| Crystal | Symmetry | Case | Functional | Remark | Result |
|---|---|---|---|---|---|
| monoclinic In2ThCl6 | No. 14 | S_Cl | an ML model of the study of a defect (r2SCAN+rVV10, against HSE06's band edges, with one trapped carrier's self-interaction removed) | further charges may be stable | defect formation enthalpy at mid-gap EF under the growth conditions most favourable to the defect 0.36 eV |
| cubic La2PdSe4 | No. 227 | Co_Pd, at the allowed chemical potentials that minimize its formation energy | ML-r2SCAN+rVV10 with HSE06 band edges | further charges may be stable | formation energy ΔEf with the Fermi level at the center of the bandgap 0.31 eV |
| Cu2MgSiSe3S | Cm | V on Mg's site, in the growth that favours it most | ML-r2SCAN with HSE06 band edges | further charges may be stable | formation energy ΔEf with the Fermi level at the center of the bandgap 1.16 eV |
| monoclinic YTaO4 | No. 13 | Ru_Ta | an ML model of the study of a defect (r2SCAN, against HSE06's band edges) | further charges may be stable | defect formation enthalpy at mid-gap EF under the growth conditions most favourable to the defect 0.67 eV |
| orthorhombic SrGe2B22C7 | No. 70 | V_Ge, at the allowed chemical potentials that minimize its formation energy | ML-r2SCAN with HSE06 band edges | further charges may be stable | formation energy ΔEf with the Fermi level at the center of the bandgap 2.48 eV |
| triclinic Hf7SnO16 | No. 1 | F_i | an ML model of the study of a defect (r2SCAN, against HSE06's band edges) | further charges may be stable | defect formation enthalpy at mid-gap EF under the growth conditions most favourable to the defect 1.28 eV |
| monoclinic ZnV2O6 | No. 12 | Al_Zn, at the allowed chemical potentials that minimize its formation energy | ML-r2SCAN with HSE06 band edges | further charges may be stable | formation energy ΔEf with the Fermi level at the center of the bandgap -0.18 eV |
| monoclinic LuBiSe3 | No. 11 | O_Se, at the allowed chemical potentials that minimize its formation energy | ML-r2SCAN+rVV10 with HSE06 band edges | further charges may be stable | formation energy ΔEf with the Fermi level at the center of the bandgap 0.98 eV |